{"compound": "Zn-In-Ga compound Zn₃In₃Ga₂", "space_group": "C2/m", "method": "ML-r2SCAN", "plasma energy ħω_p [eV]": 7.72}